Approximate values: calculated results with some random noise added.

Here the upper bound on the 3D migration barrier for diffusion of the O(N)-Va(N) complex in GaN (q = +2) (remark: The guest and the vacancy have formal charges of one sign, so they may repel, and be kept together only by the definition) is given by approximate DFT (r2SCAN) as about 4.35 eV.
Using approximate DFT (r2SCAN), we find that the upper bound to the energy barrier for 2D migration in the (2 0 -1) plane for Pt hopping between interstitial positions in Ga2O3 (C2/m, β-phase, q = 0) is 2.81 eV.
When P hopping between interstitial positions in WSe2 (P63/mmc, bulk 2H, q = +1) (remark: r2SCAN's barrier changed by +0.12 eV from the smaller supercell to the larger, so it may not be converged in the cell's size; At the lowest form or the saddle a carrier is only weakly bound, and spreads over much of the supercell) is treated with approximate DFT (r2SCAN), the upper bound on the 3D migration barrier is about 2.1 eV.
Result for Si migration by the interstitial mechanism in GeO2 (P3121, α-quartz, charge +4) (remark: The lowest form's or the saddle's largest moves, in the smaller cell and then in HSE06, add up to over 0.8 Å, so HSE06's value is less sure), approximate DFT (r2SCAN) level, upper bound on the 3D migration barrier: about 1.80 eV.
In the case of Br hopping between interstitial positions in LiTaO3 (R3c, rhombohedral, q = +1), the upper bound on the 3D migration barrier from approximate DFT (r2SCAN) is 1.2 eV.
The approximate DFT (r2SCAN) upper bound to the energy barrier for 2D migration in the (0 1 0) plane for Ti hopping between interstitial positions in HfZrO4 (Pc, ordered ferroelectric, q = +4) (remark: The lowest form's or the saddle's largest moves, in the smaller cell and then in HSE06, add up to over 0.8 Å, so HSE06's value is less sure) is about 3.00 eV.
The table lists the approximate DFT (r2SCAN) upper bound on the 3D migration barrier for B hopping between interstitial positions in Si2N2O (Cmc21, orthorhombic, q = -1) as 4.00 eV.
Q: What is the approximate DFT (r2SCAN) upper bound on the 3D migration barrier for Pd migration by the interstitial mechanism in GeO2 (P42/mnm, rutile, charge 0)? A: about 1.83 eV.
For Ar migration by the interstitial mechanism in Al2O3 (C2/m, θ-phase, charge 0), the approximate DFT (r2SCAN) upper bound to the energy barrier for 2D migration in the (1 0 0) plane is 3.3 eV.
The approximate DFT (r2SCAN) result for the upper bound on the 3D migration barrier of H hopping between interstitial positions in HfO2 (P21/c, monoclinic, q = +1) is about 1.29 eV.
